Machine-learning estimates, not calculations

Crystal  Method  Remark  Work of separation [J/m²]
cubic cesium zirconium chloride (111) on a hexagonal cadmium selenide (10-10) substrate  ML-r2SCAN+rVV10  -  0.2
P63/mmc WSe2(0001) on R-3m NaTmS2(10-14)  ML-r2SCAN+rVV10  -  0.3
cubic ZrRh3(110) on a cubic Ba3SnO(110) substrate  ML-r2SCAN+rVV10  -  1.9
I4/mcm Cr5B3(101) on Pm-3m MgAu(110)  ML-r2SCAN+rVV10  -  2.8
tetragonal titanium aluminide (001) on a rhombohedral gallium germanium telluride (0001) substrate  ML-r2SCAN+rVV10  this method failed a lab check: work of separation  1.9
cubic VRh3(100) on a cubic yttrium dodecaboride (100) substrate  ML-r2SCAN+rVV10  -  6.1
hexagonal ruthenium(10-11) on a monoclinic magnesium metavanadate (001) substrate  ML-r2SCAN+rVV10  this method failed a lab check: work of separation  1.6
P63/mcm Ti5Si3(10-10) on Fm-3m Cu(100)  ML-r2SCAN+rVV10  -  3.9
cubic aluminum(111) on a tetragonal FeNi(001) substrate  ML-r2SCAN+rVV10  -  3.7
P6/mmm FeSn(0001) on P213 CoSi(111)  ML-r2SCAN+rVV10  -  3.6
cubic scandium trialuminide (100) on a cubic neodymium monosulfide (100) substrate  ML-r2SCAN+rVV10  -  1.7
hexagonal manganese antimonide (10-10) on an orthorhombic palladium disulfide (001) substrate  ML-r2SCAN+rVV10  this method failed a lab check: work of separation  0.4
tetragonal potassium tetrachloropalladate(II) (100) on a rhombohedral bismuth selenide (0001) substrate  ML-r2SCAN+rVV10  -  0.2
cubic CuAu3(100) on a tetragonal tungsten monoboride (112) substrate  ML-r2SCAN+rVV10  -  3.1
cubic palladium(100) on a cubic ScNiSb(110) substrate  ML-r2SCAN+rVV10  this method failed a lab check: work of separation  3.4
tantalum nitride (10-10) (P-6m2) on a cubic lithium telluride (110) substrate  ML-r2SCAN+rVV10  this method failed a lab check: work of separation  0.5
orthorhombic Sr2GeSe4(100) on an orthorhombic silver(III) oxide (010) substrate  ML-r2SCAN+rVV10  -  1.7
Cmcm La3TaO7(110) on I222 Ag2BaSnS4(010)  ML-r2SCAN+rVV10  -  1
hexagonal zirconium(0001) on an orthorhombic Y3TaO7(110) substrate  ML-r2SCAN+rVV10  this method failed a lab check: work of separation  2.3
Ag(001) on Cu2O(111) (cuprite structure)  ML-r2SCAN+rVV10  this method failed a lab check: a work of adhesion's change between two substrates  1.7
hexagonal BaAg5(10-10) on a tetragonal Ba3In2O6(001) substrate  ML-r2SCAN+rVV10  this method failed a lab check: work of separation  0.9
orthorhombic cobalt digermanide (201) on a rhombohedral NaRhO2(0001) substrate  ML-r2SCAN+rVV10  this method failed a lab check: work of separation  0.9
P63/mmc Ti2GaN(0001) on Pnma HfSi(210)  ML-r2SCAN+rVV10  -  3.9
trigonal palladium ditelluride (0001) on a cubic Nb3Au(100) substrate  ML-r2SCAN+rVV10  -  2.8